Mg$_2$Ir$_2$Zn$_3$ (space group C2/m) / ML-r²SCAN / absorption of a small sphere in water (700 to 1350 nm) 5.54 μm²/μm³
C$_{12}$H$_{11}$ClN$_4$O (space group P$\bar{1}$) / ML-r2SCAN+rVV10 / predicted least direct gap 3.08 eV
AlOCl (space group Pnma) / ML-r²SCAN / elastic constant (C33) 42 GPa
Lu$_3$InH$_4$Se$_4$O$_{20}$ (space group P$\bar{1}$) / ML-r²SCAN / electronic polarisability 36.1 Å³ per formula unit
NaPO$_3$ (space group P$\bar{1}$), $\mathrm{H_{i}}$, Δμ at the growth limit of lowest defect ΔH$_f$ / ML-r2SCAN with HSE06 band edges (remark: further charges may be stable) / formation energy with Fermi level at valence band top (charge -1) 6.41 eV
MgZn$_2$Be$_2$Te$_5$ (space group Pna2$_1$) / ML-r2SCAN+rVV10 / density 5.04 g/cm³
AgHfF5 (space group C2/c) / ML-r²SCAN / highest phonon frequency 651 cm-1
Pt$_4$C$_2$AsS (space group P$\bar{6}$m2) / ML-r²SCAN / elastic constant (C12) 138 GPa